{"formula": "trigonal C1 F2 La2", "sg": "P3̄m1", "xc": "ML-r2SCAN and r2SCAN+rVV10", "static relative permittivity": 34.7}
{"formula": "amorphous As12Sb7Se72Te9", "xc": "an ML model of a learned potential", "mass density [g cm⁻³]": 4.55}
{"formula": "orthorhombic Be1 Se2 Zn1", "sg": "Pna2₁", "xc": "ML-HSE06", "predicted band gap [eV]": 3.71}
{"formula": "tetragonal Ga1 Hf1 Nb1 O6 (102)", "sg": "I4̄", "xc": "ML-r2SCAN", "VBM depth below vacuum [eV]": 7.39}
{"formula": "crystalline HfZnN₂ gate electrode on amorphous ZrO₂, with 2 O/nm² at the interface", "xc": "ML-r2SCAN", "remark": "a learned potential made the glass", "unrelaxed work of adhesion [J/m^2]": 3.97}
{"formula": "CdTe(001) with a Cr₃Ge overlayer", "xc": "ML-r2SCAN", "specific interfacial energy [J/m^2]": 1.66}
{"formula": "BaMo2O6", "sg": "C2/m", "xc": "ML-r2SCAN+U", "electron effective mass m* [m0]": 5.9}
{"formula": "hexagonal Al1 Ca1 Sb1 Te1", "sg": "P6₃mc", "xc": "ML-r2SCAN+rVV10", "m_h* [m0]": 0.43}
{"formula": "orthorhombic Dy1 Lu1 O3 (100)", "sg": "Pca2₁", "xc": "ML-r2SCAN", "specific surface energy [J/m^2]": 1.37}
{"formula": "amorphous Si47Ni38Ca15 oxynitride with 11% N", "xc": "ML-r2SCAN+rVV10", "remark": "a learned potential made the glass", "mass density [g cm⁻³]": 3.31}
{"formula": "Sb₃Ta gate electrode on amorphous HfSiO₄", "xc": "ML-r2SCAN", "remark": "a learned potential made the glass", "unrelaxed work of adhesion [J/m^2]": 0.16}
{"formula": "interface between Mo(110) and LaGaO₃(100)", "xc": "ML-r2SCAN+rVV10 with HSE06 band edges", "barrier height Φ_Bn [eV]": 1.53}
{"formula": "C9H10ClN3O", "sg": "P-1", "case": "(-111) surface, from the bulk band edges", "xc": "ML-HSE06", "VBM depth below vacuum [eV]": 6.16}
{"formula": "monoclinic Mg3 S1 Te2", "sg": "P2₁", "xc": "ML-r2SCANh", "ΔE_f [eV per atom]": -1.28}
{"formula": "SiGe(100) with an YZn₁₂ overlayer", "xc": "ML-r2SCAN with HSE06 band edges", "remark": "this method failed a lab check", "barrier height Φ_Bn [eV]": 0.51}
{"formula": "Sc6TiAg6Hg2Se16", "sg": "Pmmm", "xc": "ML-r2SCAN+rVV10", "remark": "without LO-TO splitting", "highest phonon wavenumber at q = 0 (without LO–TO splitting) [cm^-1]": 279}
{"formula": "hexagonal Fe3 Mo1", "sg": "P6̄m2", "xc": "ML-r2SCAN", "average linear thermal expansion coefficient at 300 K [10⁻⁶/K]": 10.4}
{"formula": "orthorhombic Ge2 Ni2 S1 Se4 Sn1", "sg": "Fmm2", "xc": "ML-r2SCAN", "unscreened plasma frequency [eV]": 1.88}
{"formula": "monoclinic Co1 Mn1 Na1 Rb1 Se3", "sg": "P2₁/c", "xc": "ML-r2SCAN", "predicted band gap [eV]": 0.99}
{"formula": "melt-quenched amorphous ZrYOx (Zr:Y = 94:6)", "xc": "ML-r2SCAN+rVV10", "remark": "a learned potential made the glass", "mass density [g cm⁻³]": 5.51}
{"formula": "cubic ZnS(100) grown on tetragonal Si₃Ge(110) [diamond structure (100)]", "xc": "ML-r2SCAN+rVV10", "remark": "this method failed a lab check", "interfacial work of separation [J/m^2]": 1.79}
{"formula": "SiAu2ZrS4", "sg": "I-4", "xc": "ML-r2SCAN+rVV10", "ΔE_f [eV per atom]": -0.67}
{"formula": "cubic Be3 Cs2 F12 Mg2", "sg": "P2₁3", "xc": "ML-HSE06", "clamped-ion dielectric permittivity ε(∞)": 1.96}
{"formula": "ZnSn2SiO5", "sg": "P-1", "case": "O migration by the vacancy mechanism, charge: -2, path: the easiest", "xc": "ML-r2SCAN on a learned potential's paths", "diffusion energy barrier [eV]": 0.65}